These calculated values have been blurred a little, so none is exact

Within approximate HSE06, the oxygen self-interstitial complexed with the oxygen self-interstitial in m-hafnium(IV) oxide (remark: O_i–O_i(-4) may not be converged) is found to have a transition level above valence band (-2/-4) of 2.72 eV.
P on Si's site next to a vacancy of C in 3C-SiC (F-43m) was studied in approximate HSE06, where its transition level above valence band (+3/+2) equals 0.63 eV.
Within approximate HSE06, a magnesium substitutional on gallium complexed with a cadmium substitutional on gallium in wurtzite gallium mononitride is found to have a transition level above valence band (-1/-2) of 1.4 eV.
A tantalum substitutional on hafnium complexed with a lanthanum substitutional on hafnium in monoclinic ordered Hf0.5Zr0.5O2 (Pc) (ordered alloy phase) was studied in approximate HSE06 (remark: the host may rearrange around La_Hf–Ta_Hf(+2)), where its transition level above valence band (+2/+1) equals 0.28 eV.
Within approximate HSE06, a nitrogen substitutional on oxygen complexed with a chlorine substitutional on oxygen in baddeleyite (zirconium(IV) oxide) (remark: the host may rearrange around Cl_O–N_O(+2)) is found to have a transition level above valence band (+2/0) of 1.76 eV.
The oxygen self-interstitial complexed with the oxygen self-interstitial in α-quartz silicon(IV) oxide was studied in approximate HSE06, where its transition level above valence band (0/-1) equals 4.46 eV.
Within approximate HSE06, C on Si's site next to interstitial C in diamond cubic Si (Fd-3m) (remark: at or just beyond a band edge in HSE06) is found to have a transition level above valence band (+1/0) of -0.22 eV.
Within approximate HSE06, a germanium substitutional on silicon complexed with a germanium substitutional on silicon in beta-trisilicon tetranitride is found to have a transition level above valence band (0/-2) of 4.83 eV.